Estimated by a model fitted to DFT

surrogate r2SCAN+rVV10 run on tetragonal SnO2(101) with a cubic Fe(100) overlayer (remark: this method failed a lab check: work of separation) finished: W_sep = 2.61 J/m2
surrogate r2SCAN+rVV10 run on cubic MgAg(100) with a W(110) [Im-3m] overlayer finished: W_sep = 2.76 J/m2
surrogate r2SCAN+rVV10 run on tetragonal W2B(211) with a tetragonal Ba2Nb5O9(001) overlayer finished: W_sep = 2.02 J/m2
surrogate r2SCAN+rVV10 run on rhombohedral CdCN2(01-12) with an orthorhombic Ti3B4(001) overlayer (remark: this method failed a lab check: work of separation) finished: W_sep = 2.11 J/m2